Estimates for ideal, clean interfaces

the orthorhombic SiSe2(110)/monoclinic MgGeO3(110) interface was studied in ML-predicted r2SCAN+rVV10, where its ideal work of separation equals 0.29 J m⁻².
Within ML-predicted r2SCAN+rVV10, the face-centered cubic Ag(110)/cubic ScSb(100) interface is found to have an ideal work of separation of 1.34 J m⁻².
P63/mmc PtSb(10-10) on Pm-3m CoAl(110) was studied in ML-predicted r2SCAN+rVV10, where its ideal work of separation equals 2.59 J m⁻².
Within ML-predicted r2SCAN+rVV10, the cubic Ir(111)/cubic ZrB12(100) interface is found to have an ideal work of separation of 4.88 J m⁻².
Within ML-predicted r2SCAN+rVV10, the tetragonal WB(001)/hexagonal VB2(10-12) interface is found to have an ideal work of separation of 5.08 J m⁻².
Within ML-predicted r2SCAN+rVV10, the tetragonal TiAlN2(001) [rock salt (100)]/orthorhombic CrB(010) interface is found to have an ideal work of separation of 6.44 J m⁻².
the tetragonal PbTiO3(210)/tetragonal AlInP2(100) [zincblende (110)] interface was studied in ML-predicted r2SCAN+rVV10, where its ideal work of separation equals 1.09 J m⁻².
the β-Mn-type Mo3Al2C(100)/cubic ZrRh3(111) interface was studied in ML-predicted r2SCAN+rVV10, where its ideal work of separation equals 4.56 J m⁻².
the face-centered cubic Ag(110)/cubic CdF2(111) interface was studied in ML-predicted r2SCAN+rVV10 (remark: this method failed a lab check: work of separation), where its ideal work of separation equals 0.73 J m⁻².
P21/c Co2Al9(001) on P21/m MoTe2(001) was studied in ML-predicted r2SCAN+rVV10, where its ideal work of separation equals 0.81 J m⁻².
I4/mcm Co2B(211) on Cmcm TiSi2(010) was studied in ML-predicted r2SCAN+rVV10, where its ideal work of separation equals 4.22 J m⁻².
Within ML-predicted r2SCAN+rVV10, the cementite-type Cr3C(001)/tetragonal NbP(103) interface is found to have an ideal work of separation of 4.79 J m⁻².
Within ML-predicted r2SCAN+rVV10, the tetragonal Hf2Si(101)/hexagonal YSi2(10-10) interface is found to have an ideal work of separation of 3.3 J m⁻².
Within ML-predicted r2SCAN+rVV10, the full-Heusler Co2MnAl(110)/cubic AgBr(110) interface (remark: this method failed a lab check: work of separation) is found to have an ideal work of separation of 1.55 J m⁻².
Within ML-predicted r2SCAN+rVV10, the cubic CoAl(110)/cubic Co2MnGa(110) interface is found to have an ideal work of separation of 5.03 J m⁻².
Within ML-predicted r2SCAN+rVV10, Ca(001) on Ti2N(111) (anti-rutile structure) (remark: this method has passed no lab check, and failed one on pairs that react) is found to have an ideal work of separation of 1.58 J m⁻².
Within ML-predicted r2SCAN+rVV10, the C54 RuAl2(111)/trigonal BaMg2Sb2(10-11) interface is found to have an ideal work of separation of 1.44 J m⁻².
P63/mcm Y5Ge3(0001) on Fm-3m Al(100) was studied in ML-predicted r2SCAN+rVV10, where its ideal work of separation equals 2.22 J m⁻².
Within ML-predicted r2SCAN+rVV10, the monoclinic TaSe3(10-1)/trigonal Ni2In3(01-11) interface is found to have an ideal work of separation of 0.62 J m⁻².
the monoclinic CuAl(001)/cubic BaSnO3(100) interface was studied in ML-predicted r2SCAN+rVV10 (remark: this method failed a lab check: work of separation), where its ideal work of separation equals 2.59 J m⁻².
Within ML-predicted r2SCAN+rVV10, the tetragonal NiF2(100)/monoclinic TiS3(001) interface is found to have an ideal work of separation of 0.26 J m⁻².
the cubic Fe3O4(111)/orthorhombic Ca2SnO4(010) interface was studied in ML-predicted r2SCAN+rVV10 (remark: this method failed a lab check: work of separation), where its ideal work of separation equals 1.88 J m⁻².
Within ML-predicted r2SCAN+rVV10, Pt(001) on ZnTiO3(0001) (ilmenite structure) (remark: this method failed a lab check: a work of adhesion's change between two substrates) is found to have an ideal work of separation of 1.22 J m⁻².
the orthorhombic NiSi(001)/trigonal CaCd2Sb2(0001) interface was studied in ML-predicted r2SCAN+rVV10 (remark: this method failed a lab check: work of separation), where its ideal work of separation equals 1.31 J m⁻².
Within ML-predicted r2SCAN+rVV10, Cm B4C(010) on Fm-3m RbF(100) is found to have an ideal work of separation of 0.28 J m⁻².
Within ML-predicted r2SCAN+rVV10, the monoclinic Pd7Se2(10-1)/cubic antiperovskite K3AuO(110) interface (remark: this method failed a lab check: work of separation) is found to have an ideal work of separation of 0.96 J m⁻².
Within ML-predicted r2SCAN+rVV10, the tetragonal SnO2(101)/cubic K2SiF6(111) interface is found to have an ideal work of separation of 0.4 J m⁻².
Within ML-predicted r2SCAN+rVV10, the hexagonal Tc(0001)/TaN(10-10) (P-6m2) interface is found to have an ideal work of separation of 3.28 J m⁻².
Within ML-predicted r2SCAN+rVV10, P63/mmc NiSb(0001) on I4/mcm SrS2(112) (remark: this method failed a lab check: work of separation) is found to have an ideal work of separation of 1.7 J m⁻².
Within ML-predicted r2SCAN+rVV10, the cubic TiRu(100)/orthorhombic ScAlN2(010) [wurtzite (10-10)] interface (remark: this method failed a lab check: work of separation) is found to have an ideal work of separation of 2.48 J m⁻².
P4/nmm ZrSiSe(001) on Pnma CoB(001) was studied in ML-predicted r2SCAN+rVV10, where its ideal work of separation equals 1.28 J m⁻².
Within ML-predicted r2SCAN+rVV10, the cubic LaSe(100)/cubic Tl2PtCl6(100) interface (remark: this method failed a lab check: work of separation) is found to have an ideal work of separation of 0.74 J m⁻².